Surrogate-model predictions

Within ML-HSE06, the arsenic–silicon complex ($\mathrm{As_{N}}$–$\mathrm{Si_{N}}$) in AlN (remark: shallow levels aren't counted) is found to have a (+1/0) level's depth below the conduction band minimum of 2.89 eV. Within ML-HSE06, the vacancy–cobalt complex ($\mathrm{V_{O}}$–$\mathrm{Co_{i}}$) in theta-Al$_{2}$O$_{3}$ is found to have a binding energy E$_{b}$ ($\mathrm{V_{O}}^{+2}$ + $\mathrm{Co_{i}}^{+1}$ ⇌ ($\mathrm{V_{O}}$–$\mathrm{Co_{i}}$)$^{+3}$, positive if bound) of -0.69 eV. Te migration by the interstitial mechanism in InP in F-43m (zinc-blende, charge 0) was studied in ML-HSE06, where its migration barrier equals 0.92 eV. Within ML-HSE06, diffusion of the $\mathrm{Cu_{Si}}$-$\mathrm{V_{Si}}$ complex in 3C-SiC (charge state +1) is found to have a migration barrier of 4.73 eV. The silicon–sodium complex ($\mathrm{Si_{Ge}}$–$\mathrm{Na_{i}}$) in Ge was studied in ML-HSE06, where its binding energy E$_{b}$ (p-type limit, E$_{F}$ = E$_{v}$, positive if bound) equals -0.01 eV. Na migration by the vacancy mechanism in In2O3 in Ia-3 (bixbyite, on In's site, paired with a vacancy of In, charge -5) was studied in surrogate HSE06, where its migration barrier equals 1.9 eV. Ag on Si's site next to interstitial Mn in diamond cubic Si in Fd-3m was studied in estimated HSE06, where its binding energy E$_{b}$ ($\mathrm{Ag_{Si}}^{-1}$ + $\mathrm{Mn_{i}}^{0}$ ⇌ ($\mathrm{Ag_{Si}}$–$\mathrm{Mn_{i}}$)$^{-1}$, positive if bound) equals 1.85 eV. The chlorine–rhenium complex ($\mathrm{Cl_{O}}$–$\mathrm{Re_{Zr}}$) in monoclinic ZrO$_{2}$ in P2$_{1}$/c was studied in ML-predicted HSE06, where its binding energy E$_{b}$ ($\mathrm{Cl_{O}}^{+1}$ + $\mathrm{Re_{Zr}}^{-1}$ ⇌ ($\mathrm{Cl_{O}}$–$\mathrm{Re_{Zr}}$)$^{0}$, positive if bound) equals 0.87 eV. Ta on Ga's site next to interstitial Be in wurtzite GaN in P63mc was studied in estimated HSE06 (remark: shallow levels aren't counted), where its (+4/+2) level relative to the valence band maximum equals 1.64 eV. The germanium–hydrogen complex ($\mathrm{Ge_{Be}}$–$\mathrm{H_{i}}$) in wurtzite BeO in P6$_{3}$mc was studied in ML-estimated HSE06 (remark: shallow levels aren't counted), where its (+1/-1) level relative to the valence band maximum equals 6.19 eV. Within ML-r2SCAN, Pd migration by the vacancy mechanism in TaC in Fm-3m (rock-salt, on Ta's site, paired with a vacancy of Ta) is found to have a migration barrier of 4.14 eV. The arsenic–lithium complex ($\mathrm{As_{Zn}}$–$\mathrm{Li_{Zn}}$) in ZnSe was studied in estimated HSE06, where its binding energy E$_{b}$ ($\mathrm{As_{Zn}}^{0}$ + $\mathrm{Li_{Zn}}^{-1}$ ⇌ ($\mathrm{As_{Zn}}$–$\mathrm{Li_{Zn}}$)$^{-1}$, positive if bound) equals 0.15 eV. Within ML-HSE06, the iron–lithium complex ($\mathrm{Fe_{Hf}}$–$\mathrm{Li_{i}}$) in baddeleyite-type HfO$_{2}$ (remark: shallow levels aren't counted) is found to have a (0/-1) level relative to the valence band maximum of 2.93 eV. Within ML-estimated HSE06, the aluminum–manganese complex ($\mathrm{Al_{C}}$–$\mathrm{Mn_{i}}$) in diamond (C) is found to have a binding energy E$_{b}$ ($\mathrm{Al_{C}}^{-1}$ + $\mathrm{Mn_{i}}^{+1}$ ⇌ ($\mathrm{Al_{C}}$–$\mathrm{Mn_{i}}$)$^{0}$, positive if bound) of 2 eV. $\mathrm{Ge_{i}}$ diffusion in orthorhombic YF$_{3}$ (charge state +2) was studied in estimated r2SCAN, where its migration barrier equals 1.48 eV. The beryllium–nitrogen complex ($\mathrm{Be_{Y}}$–$\mathrm{N_{O}}$) in cubic Y$_{2}$O$_{3}$ in Ia$\bar{3}$ was studied in ML-HSE06, where its binding energy E$_{b}$ (E$_{F}$ = E$_{v}$ + E$_{g}$/2, positive if bound) equals 0.21 eV. Within ML-predicted HSE06, $\mathrm{Pd_{i}}$ diffusion in β-Ga$_{2}$O$_{3}$ (charge state +4) is found to have a migration barrier of 1.52 eV. The arsenic–oxygen complex ($\mathrm{As_{Hf}}$–$\mathrm{O_{i}}$) in HfZrO$_{4}$ in Pc (long-range-ordered alloy) was studied in estimated HSE06 (remark: shallow levels aren't counted), where its (+2/+1) level relative to the valence band maximum equals 0.76 eV. Within ML-predicted HSE06, the sodium–beryllium complex ($\mathrm{Na_{B}}$–$\mathrm{Be_{i}}$) in c-BN is found to have a binding energy E$_{b}$ (neutral defects, positive if bound) of 9.26 eV. Within ML-HSE06, the magnesium–chromium complex ($\mathrm{Mg_{Si}}$–$\mathrm{Cr_{i}}$) in α-quartz SiO$_{2}$ is found to have a binding energy E$_{b}$ (neutral defects, positive if bound) of 6.49 eV. Within ML-predicted r2SCAN, $\mathrm{B_{i}}$ diffusion in α-quartz GeO$_{2}$ (charge state +3) is found to have a migration barrier of 0.75 eV. Fe on Cd's site next to interstitial Cr in zinc-blende CdTe in F-43m was studied in surrogate HSE06, where its binding energy E$_{b}$ (neutral defects, positive if bound) equals 0.32 eV. The calcium–nitrogen complex ($\mathrm{Ca_{Cu}}$–$\mathrm{N_{O}}$) in Cu$_{2}$O in Pn$\bar{3}$m was studied in surrogate HSE06, where its binding energy E$_{b}$ (E$_{F}$ = E$_{v}$ + E$_{g}$/2, positive if bound) equals 0.78 eV. Within ML-estimated HSE06, the gallium–niobium complex ($\mathrm{Ga_{Ge}}$–$\mathrm{Nb_{Ge}}$) in zinc-blende SiGe in F$\bar{4}$3m (long-range-ordered alloy) is found to have a binding energy E$_{b}$ (neutral defects, positive if bound) of 1.13 eV.